Q: What does ML-r²SCAN give for Pt12InSb3 (Fmm2, orthorhombic)?
A: The bulk modulus is 199 GPa.

Q: What does ML-r2SCAN+rVV10 with HSE06 band edges give for P63/mmc CuAlO2(10-10) on Fm-3m LaP(100)?
A: The valence offset (film less substrate) is -1.98 eV.